Machine-learning estimates, not calculations

Crystal	Symmetry	Case	Method	Result
Y2O3	Ia-3	W_Y-V_Y pair with charge 0, bixbyite	estimated r2SCAN	kinetic barrier to long-range diffusion 3.09 eV
hexagonal La2O3	-	mobile interstitial Au [+3]	ML-HSE06	long-range migration barrier 1.67 eV
Cu	Fm-3m	vacancy-mediated scandium diffusion, fcc, on Cu's site, paired with a vacancy of Cu	ML-r2SCAN	migration barrier 0.85 eV
AlN	P63mc	vacancy-mediated Se_N (V_N partner) carrying total charge +2, wurtzite	estimated HSE06	rate-limiting migration barrier 4.86 eV
GeO2	-	mobile interstitial B, q = +3, α-quartz	surrogate r2SCAN	long-range migration barrier 0.79 eV
GaSb	F-43m	interstitial carbon diffusion, zinc-blende, charge -2	ML-r2SCAN	migration enthalpy 0.93 eV
zinc-blende CdTe	-	F(i) [+1]	ML-r2SCAN	diffusion barrier 0.74 eV
Y3Al5O12	Ia-3d	Cr migration by the interstitial mechanism, garnet, charge +2	surrogate r2SCAN	hopping barrier for long-range diffusion 0.88 eV
ZrN	-	Si_N-V_N pair, rock-salt	estimated r2SCAN	migration barrier 4.18 eV
θ-Al2O3	-	Cr_int in charge state +2	surrogate HSE06	hopping barrier for long-range diffusion 0.73 eV
Ga2O3	C2/m	interstitial Au atoms with charge +3, β-phase	ML-predicted r2SCAN	long-range migration barrier 1.07 eV
Si3N4	P63/m	+2 state of interstitial Nb, β-phase	estimated r2SCAN	migration barrier 1.22 eV
C	-	Ga interstitial, q = +3, diamond-cubic	ML-estimated r2SCAN	migration energy 2.34 eV
rutile TiO2	-	interstitial Fe, q = +2	ML-predicted r2SCAN	migration enthalpy 1.45 eV
ZnSe	-	Ga_int with charge +1, zinc-blende	ML-estimated r2SCAN	diffusion barrier 0.99 eV
germanium	-	Li on the Ge site paired with a Ge vacancy in charge state +1	ML-estimated r2SCAN	rate-limiting migration barrier 1.03 eV
SiC	F-43m	Sn(Si) diffusing via V(Si) in the 0 charge state, 3C	estimated r2SCAN	long-range migration barrier 5.53 eV
zinc-blende GaP	-	W on the Ga site paired with a Ga vacancy carrying total charge -2	estimated HSE06	migration enthalpy 2.41 eV
zircon, ZrSiO4	-	Cl on interstitial sites in the +3 charge state	ML-predicted HSE06	activation energy for migration 1.19 eV
MgO	-	As_O + V_O complex with charge -1, rock-salt	estimated r2SCAN	diffusion barrier 4.69 eV
fcc Al	-	vacancy-mediated I_Al (V_Al partner)	estimated r2SCAN	migration barrier 1.09 eV
YOF	-	+4 state of the interstitial Si atom, rhombohedral	surrogate r2SCAN	activation energy for migration 2.23 eV
tetragonal ZrO2	-	Ga interstitial in charge state +1	surrogate r2SCAN	diffusion barrier 1.58 eV
TiN	Fm-3m	Ga_N-V_N pair, rock-salt	ML-estimated r2SCAN	migration barrier 3.6 eV